{"compound": "SnGa5", "space_group": "P6_322, no. 182", "method": "ML-r2SCAN", "plasma energy [eV]": 9.02}
{"compound": "amorphous Y47Fe33Ge20 oxide", "method": "ML-r2SCAN", "remark": "a learned potential made the glass", "total dielectric constant (electronic + ionic)": 15.5}
{"compound": "melt-quenched amorphous Lu0.82Si0.18O0.264N0.884", "method": "ML-r2SCAN+rVV10", "remark": "a learned potential made the glass", "ΔE_form [eV per atom]": -1.98}
{"compound": "SrSi7N10", "space_group": "Pc, no. 7", "method": "ML-r2SCAN", "average electron effective mass [m₀]": 0.56}
{"compound": "monoclinic AlNbO4 (001) covered by trigonal La2O3 (01-11)", "method": "ML-r2SCAN+rVV10 with HSE06 band edges", "valence band offset Ev(La2O3) − Ev(AlNbO4) [eV]": 1.04}
{"compound": "interface of Al0.125Ga0.875As0.375Sb0.625 with Ga0.4375In0.5625As, coherently strained to (001)-oriented InP", "method": "ML-HSE06 + SOC", "remark": "this method failed a lab check", "conduction band offset Ec(In0.5625Ga0.4375As) − Ec(Al0.125Ga0.875As0.375Sb0.625) [eV]": -0.66}
{"compound": "a-HfO2 with a Ba3Ti metal gate", "method": "ML-r2SCAN", "remark": "a learned potential made the glass", "W_sep (unrelaxed) [J/m²]": 2.66}
{"compound": "K2Zn(H2P2O7)2·2H2O", "space_group": "P-1, no. 2", "system": "F-for-O substitution (F(O)), growth conditions giving the lowest defect formation energy", "method": "ML-r2SCAN with HSE06 band edges", "remark": "further charges may be stable", "defect formation energy with EF halfway between the VBM and CBM [eV]": 1.10}
{"compound": "melt-quenched amorphous (La2O3)0.212(SiO2)0.4(BaO)0.388", "method": "ML-r2SCAN with HSE06's shift", "remark": "a learned potential made the glass; this method failed a lab check", "predicted Tauc optical gap [eV]": 5.53}
{"compound": "VTe2O8 (1 0 0) surface", "space_group": "P-1, no. 2", "method": "ML-r2SCAN", "ionization energy [eV]": 7.87}
{"compound": "Ba8SrCa8La (0 1 0) surface", "space_group": "Cmcm, no. 63", "method": "ML-r2SCAN", "work function φ [eV]": 2.45}
{"compound": "CaLa2Mg6 (2 1 3) surface", "space_group": "I4/mmm, no. 139", "method": "ML-r2SCAN+rVV10", "work function φ [eV]": 3.26}
{"compound": "Ga2AsP (110) with a CaSi2 overlayer", "method": "ML-r2SCAN with HSE06 band edges", "remark": "this method failed a lab check", "n-type barrier height [eV]": 1.05}
{"compound": "Ba2GeHfN4", "space_group": "I-42m", "system": "(102) surface", "method": "ML-r2SCAN", "ionization energy [eV]": 2.90}
{"compound": "Ca2CuP2", "space_group": "Cmce, no. 64", "method": "ML-r2SCAN", "shear elastic modulus [GPa]": 38.9}
{"compound": "HoZn2Ge2", "space_group": "I4/mmm, no. 139", "method": "ML-r2SCAN", "electrical resistivity at 300 K [μΩ cm]": 27.6}
{"compound": "ZnSiO3", "space_group": "R3c, no. 161", "system": "Al-for-Si substitution (Al(Si))", "method": "an ML model of the study of a defect (r2SCAN, against HSE06's band edges, with one trapped carrier's self-interaction removed)", "remark": "further charges may be stable", "defect formation energy at mid-gap under the most favorable growth conditions [eV]": -0.77}
{"compound": "Mn", "space_group": "I-43m, no. 217", "system": "antimony dissolved at low concentration", "method": "ML-r2SCAN", "enthalpy of dissolution of the solute from its elemental form [eV]": -0.29}
{"compound": "BaCaZn2O4 (1 0 1) surface", "space_group": "P2_1/m, no. 11", "method": "ML-r2SCAN", "ionization energy [eV]": 4.09}
{"compound": "Zr2NiIr5", "space_group": "Pbam", "method": "ML-r2SCAN", "bulk modulus B0 [GPa]": 269}
{"compound": "Ra2MnB6O12", "space_group": "P1, no. 1", "method": "ML-r2SCAN+U", "predicted energy gap [eV]": 3.63}
{"compound": "CaMgBaF6", "space_group": "P-31c", "method": "ML-r2SCAN+U and HSE06", "ε(0)": 7.5}
{"compound": "Hf5Be2Zn3O15", "space_group": "C2/c, no. 15", "method": "ML-HSE06", "electronic dielectric constant": 3.77}
{"compound": "Y3Al2 (1 0 0) surface", "space_group": "P4/mbm, no. 127", "method": "ML-r2SCAN", "γ_surf [J/m²]": 1.21}